## melt-quenched amorphous Ge₇₀Se₃₀ (at.%)
ML-r2SCAN+D3 results
remark: a learned potential made the glass
per-atom formation energy: -0.04 eV per atom

## amorphous Al72As28 oxide
ML-DFT (r2SCAN) results
remark: a learned potential made the glass
per-atom formation energy: -2.79 eV per atom

## melt-quenched amorphous Bi₂₁Ge₁₂Se₄₃S₂₄
ML-r2SCAN+D3 results
remark: a learned potential made the glass
per-atom formation energy: -0.24 eV per atom

## melt-quenched amorphous Si₀.₇₂Al₀.₂₈O₀.₉₈₉N₀.₅₈₁
ML-DFT (r2SCAN) results
remark: a learned potential made the glass
per-atom formation energy: -2.18 eV per atom

## amorphous Y44Si35Sc21 oxynitride with 21% N
ML-DFT (r2SCAN) results
remark: a learned potential made the glass
per-atom formation energy: -3.05 eV per atom

## melt-quenched amorphous Ga₆Ge₂₁Si₁₄Te₂₄S₃₅
ML-r2SCAN+D3 results
remark: a learned potential made the glass
per-atom formation energy: -0.29 eV per atom

## amorphous As54Sr33Y13 oxynitride with 21% N
ML-DFT (r2SCAN) results
remark: a learned potential made the glass
per-atom formation energy: -2.26 eV per atom

## melt-quenched amorphous Si₁₁As₁₀Sb₈S₇₁
ML-r2SCAN+D3 results
remark: a learned potential made the glass
per-atom formation energy: -0.21 eV per atom

## Si$_{0.8}$La$_{0.14}$Ta$_{0.06}$O$_{1.96}$ glass
ML-DFT (r2SCAN) results
remark: a learned potential made the glass
per-atom formation energy: -3.03 eV per atom

## melt-quenched amorphous Si₀.₇₂La₀.₂₈O₁.₄₇₁N₀.₂₆
ML-DFT (r2SCAN) results
remark: a learned potential made the glass
per-atom formation energy: -2.84 eV per atom

## amorphous As89Ta11 oxide
ML-DFT (r2SCAN) results
remark: a learned potential made the glass
per-atom formation energy: -1.93 eV per atom

## melt-quenched amorphous Si₀.₇₇Al₀.₂₃O₁.₄₄₂N₀.₂₉₅
ML-DFT (r2SCAN) results
remark: a learned potential made the glass
per-atom formation energy: -2.57 eV per atom

## amorphous Al35As29La20Ti16 oxide
ML-DFT (r2SCAN) results
remark: a learned potential made the glass
per-atom formation energy: -2.92 eV per atom

## amorphous Sr54Si41Sc5 oxynitride with 22% N
ML-DFT (r2SCAN) results
remark: a learned potential made the glass
per-atom formation energy: -2.74 eV per atom

## melt-quenched amorphous (SrO)₀.₅₉(SiO₂)₀.₃₃(TiO₂)₀.₀₈
ML-DFT (r2SCAN) results
remark: a learned potential made the glass
per-atom formation energy: -3.21 eV per atom

## amorphous Y43Al30Si27 oxide
ML-DFT (r2SCAN) results
remark: a learned potential made the glass
per-atom formation energy: -3.38 eV per atom

## melt-quenched amorphous Si₀.₇₁Sr₀.₁₉Ta₀.₁O₁.₁₇₅N₀.₄₅₇
ML-DFT (r2SCAN) results
remark: a learned potential made the glass
per-atom formation energy: -2.42 eV per atom

## amorphous Mg68As24Sc8 oxide
ML-DFT (r2SCAN) results
remark: a learned potential made the glass
per-atom formation energy: -2.70 eV per atom

## melt-quenched amorphous (SiO₂)₀.₇₂₃(La₂O₃)₀.₁₃(TiO₂)₀.₀₇₉(SrO)₀.₀₆₈
ML-DFT (r2SCAN) results
remark: a learned potential made the glass
per-atom formation energy: -3.16 eV per atom

## melt-quenched amorphous Al₀.₄₄Si₀.₄Sr₀.₁₆O₁.₀₀₅N₀.₄₁
ML-DFT (r2SCAN) results
remark: a learned potential made the glass
per-atom formation energy: -2.50 eV per atom

## melt-quenched amorphous Ge₁₀Si₁₇Te₆₇S₆
ML-r2SCAN+D3 results
remark: a learned potential made the glass
per-atom formation energy: 0.00 eV per atom

## amorphous As37Si10Se53
ML-r2SCAN+D3 results
remark: a learned potential made the glass
per-atom formation energy: -0.11 eV per atom

## melt-quenched amorphous Au₆Sb₂₅Te₆₂Se₇
ML-r2SCAN+D3 results
remark: a learned potential made the glass
per-atom formation energy: -0.03 eV per atom

## melt-quenched amorphous Si₀.₅₉Ta₀.₃₆Al₀.₀₅O₁.₂₈₇N₀.₅₇₈
ML-DFT (r2SCAN) results
remark: a learned potential made the glass
per-atom formation energy: -2.25 eV per atom

## amorphous Ge51Mg28Ta21 oxynitride with 35% N
ML-DFT (r2SCAN) results
remark: a learned potential made the glass
per-atom formation energy: -1.89 eV per atom

## amorphous Se62Y38 oxynitride with 35% N
ML-DFT (r2SCAN) results
remark: a learned potential made the glass
per-atom formation energy: -1.82 eV per atom

## melt-quenched amorphous (GeO₂)₀.₇₅(Y₂O₃)₀.₂₅
ML-DFT (r2SCAN) results
remark: a learned potential made the glass
per-atom formation energy: -2.72 eV per atom

## amorphous As38Sc11Te51
ML-r2SCAN+D3 results
remark: a learned potential made the glass
per-atom formation energy: -0.07 eV per atom

## melt-quenched amorphous Sb₉Te₁₅Se₇₆
ML-r2SCAN+D3 results
remark: a learned potential made the glass
per-atom formation energy: 0.05 eV per atom

## amorphous As69Ta25Ti6 oxide
ML-DFT (r2SCAN) results
remark: a learned potential made the glass
per-atom formation energy: -2.20 eV per atom

## melt-quenched amorphous Ge₁₄Si₉Se₇₇
ML-r2SCAN+D3 results
remark: a learned potential made the glass
per-atom formation energy: -0.17 eV per atom

## melt-quenched amorphous Ge₁₆Se₇₂S₁₂
ML-r2SCAN+D3 results
remark: a learned potential made the glass
per-atom formation energy: -0.06 eV per atom